a HfTe2 contact to 1L GaTe was studied in ML-r2SCAN+rVV10 with HSE06 band edges (remark: this method failed a lab check), where its electron barrier equals 1.3 eV. Ni(111)/rhombohedral perovskite-structured LaAlO3(10−10) was studied in ML-r2SCAN+rVV10 (remark: this method failed a lab check), where its work of separation equals 1.2 J/m². Within ML-r2SCAN+rVV10, amorphous GeGaSnOx (Ge:Ga:Sn = 46:29:25) (remark: a learned potential made the glass) is found to have a Young's modulus of 88 GPa. O6 Se1 Sr2 Zn1 (C2/c) was studied in ML-r2SCAN meta-GGA, where its energy of formation equals -2.0 eV per atom. Within ML-r2SCAN meta-GGA, Cd1 H1 P1 Sr1 (P63mc) (remark: without LO-TO splitting) is found to have a top optical phonon of 1206 cm⁻¹. Within ML-r2SCAN+rVV10, the neutral v_Sb defect in In3 O6 Sb1 (R-3) (μ_Sb at the Sb-rich limit) is found to have a defect formation energy of 0.6 eV. Within an ML model of the study of adsorption in HSE06 (starting from r2SCAN's structures), a (103)-oriented La1 Pt5 S1 surface (P4/mmm) is found to have an adsorption energy of CO by HSE06 of -1.8 eV. C1 Hf1 (Fm-3m) was studied in ML-r2SCANh (remark: without LO-TO splitting), where its top optical phonon equals 381 cm⁻¹. a Tl(10-10) contact to 1L WSSe (S side down) was studied in ML-r2SCAN+rVV10 with HSE06 band edges (remark: this method failed a lab check), where its electron barrier equals 0.2 eV. The Yb_W + W_Yb antisite pair in O30 W7 Yb7 (R-3) (charge: 0) was studied in ML-r2SCAN+U, where its energy to exchange two nearby atoms equals 2.5 eV. Within ML-r2SCAN+rVV10, Ag1 Cs2 I6 Lu1 (P-31m) is found to have a mean electron mass of 0.9 electron masses. Within ML-r2SCAN meta-GGA, the neutral v_O defect in Ga4 O14 Pb3 Si2 (P2) (μ_O at the O-rich limit) is found to have a defect formation energy of 2.0 eV. Within ML-DD-RSH-CAM, the W_Nb defect in Cu1 Nb1 S3 (Pnma) (remark: further charges may be stable) is found to have a transition level above valence band (+1/0) of 0.6 eV. Ba vacancy migration in hexagonal perovskite Ba5Ta4O15 (ion charge: 2, path: the easiest) was studied in ML-HSE06 on a learned potential's paths, where its migration barrier equals 1.0 eV. The (221) surface of Pt5Ga3 (Cmmm) was studied in ML-r2SCAN meta-GGA, where its work function equals 5.1 eV. Within ML-r2SCAN with HSE06 band edges, LaZn4 on AlGaN2(10-10) (remark: this method failed a lab check) is found to have an electron barrier of 1.9 eV.